Approximate values from a learned model (not simulated directly)

1. Cs₄SiTe₄ (No. 215), (311) slab: ML-r2SCAN+rVV10 IP 3.32 eV
2. Hf₂Be₄MgSb (No. 164): ML-r2SCAN meta-GGA elastic shear modulus 68 GPa
3. K2WBr6 (P42/mnm): ML-r2SCAN+U+rVV10 electron band mass 4.5 m₀
4. C (No. 194), dilute N_C defect: ML-r2SCAN+rVV10 enthalpy of solution from the pure element 1.02 eV
5. crystalline In3MoN4 on amorphous ZrO2 with 7 O/nm² between them: ML-r2SCAN meta-GGA (remark: a learned potential made the glass) work of adhesion W_ad for rigid separation 3.27 J/m^2
6. crystalline TaVN₂ gate on amorphous ZrO₂, interfacial oxygen 2 nm⁻²: ML-r2SCAN meta-GGA (remark: a learned potential made the glass) work of adhesion W_ad for rigid separation 3.56 J/m^2
7. AcBi₃B (No. 50): ML-r2SCAN+rVV10 E_form -0.37 eV atom⁻¹
8. RbTaP₂O₈ (No. 13): ML-HSE06 hybrid DFT predicted energy band gap 5.39 eV
9. amorphous AlGaO₃ on top of SiGe: ML-r2SCAN with hybrid band edges (remark: a learned potential made the glass; this method failed a lab check) conduction band offset ΔE_c (positive if lower in SiGe) 0.64 eV
10. non-crystalline Hf₀.₆₉Al₀.₁₇Y₀.₁₄O₁.₄₈₃N₀.₂₄₁: ML-r2SCAN+rVV10 (remark: a learned potential made the glass) mass density (ρ) 8.19 g/cc
11. Ga₀.₀₆₂₅Al₀.₉₃₇₅Sb/Ga₀.₃₇₅In₀.₆₂₅As interface, strained to In₀.₇₅Al₀.₂₅As (001): ML-HSE06+SOC (remark: this method failed a lab check) valence band offset ΔE_v (positive if lower in In₀.₆₂₅Ga₀.₃₇₅As) 0.33 eV
12. non-crystalline 68.8SiO₂·7.5B₂O₃·12.9MgO·10.8CaO: ML-r2SCAN meta-GGA (remark: a learned potential made the glass) static relative permittivity 5.29